Estimated by a model fitted to DFT

We ran estimated r2SCAN+rVV10 on cubic SrTiO3(110) covered by cubic V3Sb(110) (remark: this method failed a lab check: work of separation) and found that its work of separation is 2.6 J/m².
When rhombohedral CuRhO2(10-14) covered by orthorhombic NiSb2(101) is calculated with estimated r2SCAN+rVV10 (remark: this method failed a lab check: work of separation), the work of separation is 1.6 J/m².
We ran estimated r2SCAN+rVV10 on cubic VRh3(100) covered by cubic ErMg(111) and found that its work of separation is 4 J/m².
When monoclinic In2Si2O7(010) covered by cubic Na(110) is calculated with estimated r2SCAN+rVV10 (remark: this method failed a lab check: work of separation), the work of separation is 2.3 J/m².
When Pb(001) on top of YOF(0001) is calculated with estimated r2SCAN+rVV10 (remark: this method failed a lab check: a work of adhesion's change between two substrates), the work of separation is 0.3 J/m².
We ran estimated r2SCAN+rVV10 on I41/amd YSi2(103) on F-43m AlP(110) (remark: this method failed a lab check: work of separation) and found that its work of separation is 1 J/m².
We ran estimated r2SCAN+rVV10 on hexagonal Mg(0001) covered by tetragonal Zr2Si(101) and found that its work of separation is 1.9 J/m².
When cubic YPd3(111) covered by monoclinic MoO2(100) is calculated with estimated r2SCAN+rVV10, the work of separation is 2 J/m².